Surrogate-model predictions for possibly hypothetical materials.

KSbI4 [C2/c]
functional: ML-r2SCAN+rVV10 shifted to the HSE06 gap
Abbe's number: 5.82

Na4Sc3Tl2Rh3F24 [P4bm]
functional: ML-r2SCAN shifted to the HSE06 gap
Abbe's number: 37.3

TiGe2NbO6 [R3m]
functional: ML-r2SCAN+rVV10 shifted to the HSE06 gap
Abbe's number: 10.0

Ag2P2O5F2 [C2/c]
functional: ML-r2SCAN+rVV10 shifted to the HSE06 gap
Abbe's number: 55.9

NaSrScCl6 [P-31c]
functional: ML-r2SCAN+rVV10 shifted to the HSE06 gap
Abbe's number: 36.7

Rb2Ti2SnO6 [C2/m]
functional: ML-r2SCAN shifted to the HSE06 gap
Abbe's number: 13.8

K2CaBe2F8 [R-3m]
functional: ML-r2SCAN shifted to the HSE06 gap
Abbe's number: 122

CaPb(AsO4)(OH) [P212121]
functional: ML-r2SCAN shifted to the HSE06 gap
Abbe's number: 31.8

K2Co3S4 [Ibam]
functional: ML-r2SCAN shifted to the HSE06 gap
Abbe's number: 8.5

Fr2ZrO3 [Cmcm]
functional: ML-r2SCAN shifted to the HSE06 gap
Abbe's number: 37.0

Mg7IBrCl12 [P-42m]
functional: ML-r2SCAN+rVV10 shifted to the HSE06 gap
Abbe's number: 42.7

Li3Cr2F9 [C2]
functional: ML-r2SCAN+U shifted to the HSE06 gap
Abbe's number: 71